Estimated by a model fitted to DFT

Q: What does ML-estimated hybrid DFT (HSE06) give for Mo on Hf's site next to Ta on Hf's site in monoclinic HfO2 (P21/c)?
A: The binding energy E_b (positive means attraction) for Mo_Hf (q = +2) + Ta_Hf (q = +1) → (Mo_Hf-Ta_Hf) (q = +3) is -0.33 eV.

Q: What does ML-estimated hybrid DFT (HSE06) give for an oxygen–fluorine defect pair (O_C–F_C) in 4H-SiC?
A: The binding energy E_b (positive means attraction) for F_C (q = +1) + O_C (q = +2) → (F_C-O_C) (q = +3) is -0.1 eV.

Q: What does estimated DFT (r2SCAN) give for Mo migration by the interstitial mechanism in GaSb (F-43m) (zinc-blende, charge 0)?
A: The migration barrier is 0.97 eV.

Q: What does ML-hybrid DFT (HSE06) give for a chromium–magnesium defect pair (Cr_i–Mg_Zr) in baddeleyite (ZrO2)?
A: The binding energy E_b (positive means attraction) for Fermi level at the host's own trapped hole's level is 0.27 eV.

Task: estimate the surrogate DFT (r2SCAN) result for interstitial nitrogen diffusion in corundum Al2O3 (1- charge state).
Answer: migration barrier 1.77 eV

Task: estimate the estimated hybrid DFT (HSE06) result for a manganese–cadmium defect pair (Mn_i–Cd_Al) in AlN.
Answer: binding energy E_b (positive means attraction) for Fermi level at the conduction band minimum 0.32 eV

Task: estimate the surrogate hybrid DFT (HSE06) result for a sodium–barium defect pair (Na_Ge–Ba_Ge) in hexagonal GeO2.
Answer: binding energy E_b (positive means attraction) for Ba_Ge (q = 0) + Na_Ge (q = -1) → (Ba_Ge-Na_Ge) (q = -1) 3.39 eV

Q: What does estimated hybrid DFT (HSE06) give for a hafnium–beryllium defect pair (Hf_Sr–Be_Sr) in tetragonal SrTiO3 (remark: shallow levels aren't counted)?
A: The ε(+2/0) − E_v is 3.31 eV.

Task: estimate the ML-predicted hybrid DFT (HSE06) result for a tin–gallium defect pair (Sn_Si–Ga_Si) in alpha-quartz SiO2.
Answer: binding energy E_b (positive means attraction) for Ga_Si (q = -1) + Sn_Si (q = -1) → (Ga_Si-Sn_Si) (q = -2) -1.11 eV

Q: What does ML-DFT (r2SCAN) give for Sb migration by the interstitial mechanism in GaP (F-43m) (zinc-blende, charge 0)?
A: The migration barrier is 0.77 eV.

Task: estimate the ML-hybrid DFT (HSE06) result for a vacancy–gallium defect pair (V_Si–Ga_Si) in HfSiO4 (I41/amd, #141) (remark: shallow levels aren't counted).
Answer: ε(-1/-2) − E_v 2.61 eV

Q: What does ML-hybrid DFT (HSE06) give for interstitial platinum diffusion in anatase TiO2 (neutral charge state)?
A: The migration barrier is 1.16 eV.

Q: What does ML-predicted hybrid DFT (HSE06) give for F on N's site next to interstitial Ga in wurtzite GaN (P63mc)?
A: The binding energy E_b (positive means attraction) for F_N (q = 0) + Ga_i (q = +1) → (F_N-Ga_i) (q = +1) is 1.75 eV.

Q: What does surrogate hybrid DFT (HSE06) give for a vacancy–strontium defect pair (V_N–Sr_Si) in Si2N2O (Cmc21, #36)?
A: The binding energy E_b (positive means attraction) for Sr_Si (q = -2) + V_N (q = -1) → (Sr_Si-V_N) (q = -3) is 0.21 eV.

Task: estimate the ML-estimated DFT (r2SCAN) result for interstitial chromium diffusion in β-Ga2O3 (2+ charge state).
Answer: migration barrier 0.66 eV

Q: What does ML-estimated hybrid DFT (HSE06) give for a potassium–zirconium defect pair (K_i–Zr_Ce) in ceria (CeO2) (Fm-3m, #225) (remark: shallow levels aren't counted)?
A: The ε(+2/+1) − E_v is 0.64 eV.

Q: What does ML-estimated DFT (r2SCAN) give for vacancy-assisted diffusion of substitutional oxygen on fluorine sites in orthorhombic YF3 (2- charge state)?
A: The migration barrier is 2.45 eV.

Q: What does ML-hybrid DFT (HSE06) give for a bismuth–silver defect pair (Bi_Si–Ag_Si) in Si?
A: The binding energy E_b (positive means attraction) for neutral pair from neutral constituents is 1.16 eV.

Q: What does ML-hybrid DFT (HSE06) give for a tin–niobium defect pair (Sn_In–Nb_Zn) in InGaZnO4 (P2/m, #10) (long-range-ordered alloy)?
A: The binding energy E_b (positive means attraction) for Nb_Zn (q = +1) + Sn_In (q = +1) → (Nb_Zn-Sn_In) (q = +2) is -0.28 eV.

Q: What does ML-estimated hybrid DFT (HSE06) give for a carbon–silver defect pair (C_As–Ag_Ga) in GaAs?
A: The binding energy E_b (positive means attraction) for Ag_Ga (q = -2) + C_As (q = -1) → (Ag_Ga-C_As) (q = -3) is -0.67 eV.

Q: What does ML-predicted hybrid DFT (HSE06) give for a phosphorus–silver defect pair (P_Zr–Ag_Zr) in HfZrO4 (Pc, #7) (long-range-ordered alloy)?
A: The binding energy E_b (positive means attraction) for Ag_Zr (q = -1) + P_Zr (q = +1) → (Ag_Zr-P_Zr) (q = 0) is 0.97 eV.

Task: estimate the ML-hybrid DFT (HSE06) result for Be on La's site next to Cd on La's site in hexagonal La2O3 (P-3m1) (remark: shallow levels aren't counted).
Answer: ε(0/-2) − E_v 1.29 eV

Q: What does ML-estimated hybrid DFT (HSE06) give for Mn on La's site next to Ta on Al's site in rhombohedral LaAlO3 (R-3c)?
A: The binding energy E_b (positive means attraction) for Fermi level at the conduction band minimum is 0.94 eV.